{"compound": "tungsten in aluminum at 450 K", "method": "ML-r2SCAN meta-GGA", "free energy of segregation to grain boundaries [eV]": -0.36}